However they are worded, all statements below give machine-learned estimates of the named method's results, not calculations or measurements. Some random noise has been added.

What does estimated r²SCAN+rVV10 give for the interfacial work of separation of the Ir(111)/SrO(110) interface with an amount of chlorine equivalent to 2/3 ML (remark: this method failed a lab check: a work of adhesion's change between two substrates)? 1.2 J/m^2.
For a system consisting of H on O's site next to H on O's site in HfZrO4 (Pc, an ordered alloy), the estimated HSE06 binding energy of the complex for neutral defects (isolated defects minus complex) is -0.3 eV.
Estimated r²SCAN+rVV10 relaxed work of adhesion for TiAl(101) in contact with BeAl$_{2}$O$_{4}$(101) across an interface containing a sheet density of 4.4e14 carbon atoms per cm² (remark: this method failed a lab check: a work of adhesion's change between two substrates): 1.91 J/m^2.
For a-La$_{2}$O$_{3}$ on Si(001) with interstitial manganese at the interface (remark: an idealized interface; a learned potential made the glass), the segregation energy (final minus initial energy as the dopant leaves the semiconductor interior for the best interface site) expected from estimated r2SCAN is about -0.3 eV.
For H_{O}–Taᵢ in cassiterite (O₂Sn), the pairing energy (energy cost of separating the pair) for neutral pair from neutral constituents expected from estimated HSE06 is 0.8 eV.
The predicted complex binding energy for neutral pair from neutral constituents (> 0 is attractive) for O on Ge's site next to interstitial Ta in diamond-cubic Ge (Fd-3m), using estimated HSE06, is 3.1 eV.
The estimated HSE06 data give the binding energy (neutral pair relative to its separate neutral parts, positive if bound) for one calcium atom in place of a host W atom immediately neighbouring chlorine occupying one S site in ML WS$_{2}$ as 2.5 eV.
